Estimated by a model fitted to DFT

1. zircon-type HfSiO4, nearest-neighbor pair of Mn in place of one Si atom and F in place of one O atom: ML-estimated HSE06 binding energy (positive if they attract) (F_O(+1) + Mn_Si(0) → F_O–Mn_Si(+1)) 0.53 eV
2. InGaZnO4 [P2/m], V_Ga-V_Zn complex, an ordered alloy: ML-predicted HSE06 (remark: shallow levels aren't counted) -2/-4 level relative to the VBM 2.34 eV
3. monoclinic ZrO2, O on Zr's site next to Ti on Zr's site: ML-HSE06 binding energy (positive if they attract) (O_Zr(+2) + Ti_Zr(+1) → O_Zr–Ti_Zr(+3)) 0.44 eV
4. monoclinic HfO2, extra Li atom between lattice sites next to As substituting for O: ML-predicted HSE06 binding energy for As_O(+5) + Li_i(+1) → As_O–Li_i(+6) -0.66 eV
5. zircon, ZrSiO4, Mo_Si-Te_O pair: ML-HSE06 charge-neutral pair binding energy 0.86 eV
6. α-Al2O3, As interstitial carrying total charge +1: estimated r2SCAN kinetic barrier to long-range diffusion 2.15 eV
7. SiGe, ordered as zinc blende (the real alloy is random), B at a site normally held by Si as a nearest neighbour of P on the Si sublattice: ML-predicted HSE06 binding energy of the neutral pair 1.38 eV
8. wurtzite ZnO, Mg_Zn substitution paired with a Re_Zn substitution: ML-HSE06 neutral-state association energy 0.01 eV
9. YF3 [Pnma], interstitial As diffusion, orthorhombic, charge +1: ML-predicted r2SCAN migration barrier 0.98 eV
10. Sc2O3 [Ia-3], Ni migration by the vacancy mechanism, bixbyite, on Sc's site, paired with a vacancy of Sc, charge -4: surrogate r2SCAN rate-limiting migration barrier 2.16 eV
11. 2H-MoS2 [P63/mmc], Al_Mo-P_S pair: ML-estimated HSE06 pair binding energy (Al_Mo(-1) + P_S(-1) + h⁺ → Al_Mo–P_S(-1)) 0.29 eV
12. GaSb, Cd(Ga) diffusing via V(Ga) carrying total charge -2, zinc-blende: ML-HSE06 migration barrier 1.92 eV
13. zinc-blende GaP, In_Ga-Ni_i pair: ML-HSE06 reaction energy gain for In_Ga(0) + Ni_i(0) → In_Ga–Ni_i(0) 0.1 eV
14. Si [Fd-3m], Ru interstitial with charge +2, diamond-cubic: surrogate r2SCAN energy barrier for diffusion (excluding formation) 1.26 eV
15. HfZrO4 [Pc], Si-on-Zr substitution in the first coordination shell of substitutional Be on the Hf site, an ordered alloy: estimated HSE06 binding energy with pair and constituents neutral 1.13 eV
16. ceria (CeO2) [Fm-3m], Al_Ce substitution paired with sodium on the cerium site: estimated HSE06 (remark: shallow levels aren't counted) transition level above valence band (-1/-2) 1.18 eV